Learned estimates of DFT results for possibly hypothetical materials (not simulated directly):

ML-r²SCAN run on AlIr4La2Mg3Nb4 [C2/m] finished: resistivity times mean free path = 24.7 ×10⁻¹⁶ Ω m²
ML-r²SCAN+rVV10 run on Sr(001)–VN(001) interface (remark: this method failed a lab check) finished: work of adhesion (at most twice the metal's surface energy) = 0.85 J/m²
ML-r²SCAN run on La3Zn4In2 [C2/m] finished: volume = 24.9 Å³ per atom
ML-r²SCAN run on Au4CuSn3Sr2 [P-4m2] finished: volume = 23.9 Å³ per atom
ML-r²SCAN run on Os3Pd8 [C2/m] finished: elastic constant (C66) = 118.5 GPa
ML-r²SCAN run on BaLa2 [I4/mmm] finished: Debye temperature = 131 K
ML-r²SCAN with HSE06's shift run on a-SiSrBAlOxNy (Si:Sr:B:Al = 71:13:10:6, O:N = 80:20) (remark: a learned potential made the glass; this method failed a lab check) finished: refractive index at 633 nm = 1.615
ML-r²SCAN+U and HSE06 run on Ba3Mn2O12Ta2 [P1] finished: largest shear d = 9.9 pC/N